Machine-learning estimates, not calculations

| compound | symmetry | system | method | remark | result |
|---|---|---|---|---|---|
| B4 zinc monoxide | - | Al(Zn)-C(O) complex | ML-estimated HSE06 hybrid DFT | shallow levels aren't counted | (+/0) level relative to the valence band maximum 1.19 eV |
| low quartz (silicon(IV) oxide) | - | As(Si)-Liᵢ complex | ML-estimated HSE06 hybrid DFT | shallow levels aren't counted | (2+/+) level relative to the valence band maximum 2.83 eV |
| HfZrO4 | Pc | Al on Hf's site next to a vacancy of O, an ordered alloy | ML-HSE06 hybrid DFT | shallow levels aren't counted | (0/-) level relative to the valence band maximum 4.37 eV |
| hafnon (hafnium(IV) silicate) | - | Ge(Si)-Hᵢ complex | surrogate HSE06 hybrid DFT | shallow levels aren't counted | (+/-) level relative to the valence band maximum 4.52 eV |
| wurtzite gallium mononitride | - | Mo(Ga)-Sn(Ga) complex | ML-HSE06 hybrid DFT | shallow levels aren't counted | (2+/+) level relative to the valence band maximum 2.1 eV |
| alpha-Al2O3 | R-3c | Fe on Al's site next to Zr on Al's site | ML-predicted HSE06 hybrid DFT | shallow levels aren't counted | (-/2-) level relative to the valence band maximum 7.24 eV |
| o-hafnium(IV) oxide | Pca2₁ | Fe(Hf)-v(Hf) complex | surrogate HSE06 hybrid DFT | shallow levels aren't counted | (3-/5-) level relative to the valence band maximum 2.23 eV |
| cubic diamond (carbon) | - | Beᵢ-Oᵢ complex | ML-HSE06 hybrid DFT | shallow levels aren't counted | (+/-) level relative to the valence band maximum 2.92 eV |